Machine-learning estimates, not calculations

cubic Sc4C3(100) grown on tetragonal Ba2OTe(001) was studied in ML-r2SCAN+rVV10, where its work of separation equals 0.84 J/m².